Nb3Ir on ZnO(000-1) / ML-r2SCAN / interface energy -1.0 J/m²
Pt2Ga3/CdZnTe2(110) / ML-r2SCAN / interface energy 0.8 J/m²
NbH2/AlGaN2(10-10) / ML-r2SCAN / interface energy 1.2 J/m²
Zr2Ag/GaN(0001) / ML-r2SCAN / interface energy -0.6 J/m²
Ni4B3 on Si(111), with segregated Sn / ML-r2SCAN / interface energy 0.7 J/m²
Fe3Si/In2AsP(001) / ML-r2SCAN / interface energy 1.7 J/m²
NbB2/InAlAs2(001) / ML-r2SCAN / interface energy 1.4 J/m²
Zr5Ge3 on β-Ga2O3(100) / ML-r2SCAN / interface energy -2.3 J/m²
V3Ir/Si(100) / ML-r2SCAN / interface energy 0.9 J/m²
MoIr/GaN(000-1) / ML-r2SCAN / interface energy 2.1 J/m²
TaPt2/diamond(100) / ML-r2SCAN / interface energy 4.4 J/m²
WIr/SiGe(100) / ML-r2SCAN / interface energy 0.4 J/m²
FeSn/ZnO(10-10) / ML-r2SCAN / interface energy 1.3 J/m²
LaZn on AlP(001) / ML-r2SCAN / interface energy -1.0 J/m²
V3Si on β-Ga2O3(100) / ML-r2SCAN / interface energy -0.1 J/m²
TiSi2/InAlP2(110) / ML-r2SCAN / interface energy 1.1 J/m²
Fe/ZnTe(001) / ML-r2SCAN / interface energy 3.4 J/m²
HfGe/InP(100) / ML-r2SCAN / interface energy 0.3 J/m²
Hf2Au/AlGaSb2(001) / ML-r2SCAN / interface energy 0.6 J/m²
Li on CdSe(000-1) / ML-r2SCAN / interface energy -4.1 J/m²
TiNi2Ga/N-terminated diamond(110) / ML-r2SCAN / interface energy 5.0 J/m²
HfRh3/BP(001) / ML-r2SCAN / interface energy 0.9 J/m²
V3Pt/AlAs(001) / ML-r2SCAN / interface energy 1.1 J/m²
WNi4 on Ga2AsSb(110) / ML-r2SCAN / interface energy 0.7 J/m²